Estimates from a network trained on simulations for possibly hypothetical materials (not first-principles results)

With ML-DFT-r2SCAN, we obtain for a Ta₃Be/amorphous zirconia gate stack, with 4.5 interfacial O atoms per nm² (remark: a learned potential made the glass) an unrelaxed work of separation of 3.48 J/m².